Surrogate-model predictions for possibly hypothetical materials (not simulated directly).

When a dilute Ga impurity in bcc Ta is calculated with ML-DFT-r2SCAN, the solution enthalpy referenced to the pure solute element is -0.4 eV.

When Ta12Os8C11 [P-3] is calculated with ML-DFT-r2SCAN, the modulus of rigidity (G) is 169 GPa.

We ran ML-r2SCAN+rVV10 on monolayer ZrNCl on a Cu3Au(111) electrode and found that its work of adhesion W_adh for rigid separation is 0.3 J/m².

When a (110)-oriented Ag4Al10Sc5 surface [P4/mbm, #127] is calculated with ML-BEEF-vdW, on RPBE's structures, the ΔE_ads of H* (DFT, BEEF-vdW) is -0.6 eV.

When a (0001)-oriented Bi4P2Se3 surface [P-3m1, #164] is calculated with ML-RPBE, the DFT (RPBE) adsorption energy for H* is 1.0 eV.

When monolayer PdS2 on a Cr(110) electrode is calculated with ML-r2SCAN+rVV10, the work of adhesion W_adh for rigid separation is 5.1 J/m².

We ran ML-r2SCAN with HSE06's shift on glassy GaSbSe (atomic ratio Ga:Sb:Se = 12:10:78) (remark: a learned potential made the glass; this method failed a lab check) and found that its estimated E_Tauc is 1.3 eV.

We ran ML-DFT-r2SCAN on Cs3STe3V [Pnma, #62] and found that its optical dielectric constant calculated with r2SCAN is 4.7.

When H vacancy in RbHIF7 [P-1] is calculated with ML-r2SCAN with HSE06 band edges (remark: further charges may be stable), the (+1/0) donor level above the valence band is 1.3 eV.

When AgGdHg30Se8S24 [P1] is calculated with ML-r2SCAN+rVV10, the estimated bandgap is 0.1 eV.

When the In0.3125Al0.1875Ga0.5As0.3125P0.6875/In0.125Al0.8125Ga0.0625As heterojunction on a (001) GaAs substrate is calculated with ML-HSE06 with spin–orbit coupling (remark: this method failed a lab check), the CBM of In0.125Al0.8125Ga0.0625As relative to In0.3125Al0.1875Ga0.5As0.3125P0.6875 is -0.1 eV.

We ran ML-DFT-r2SCAN on melt-quenched amorphous NbCu (atomic ratio Nb:Cu = 57:43) (remark: a learned potential made the glass; the modulus is about 15% above a fully relaxed glass's) and found that its Young modulus is 109 GPa.

We ran ML-DFT-HSE06 on an O substitutional on P in CdP2 [P43212, #96] (remark: further charges may be stable) and found that its (+1/0) donor level above the valence band is 1.2 eV.

We ran ML-r2SCAN+rVV10 on monolayer arsenene on a Ru(11-20) electrode and found that its work of adhesion W_adh for rigid separation is 4.7 J/m².

We ran ML-DFT-HSE06 on AcAlIrO6 [P312, #149] and found that its optical dielectric constant is 5.0.

We ran ML-r2SCAN+rVV10 on BiSe5 [P-4, #81] (remark: without LO-TO splitting) and found that its highest-frequency Γ mode without LO–TO splitting is 240 1/cm.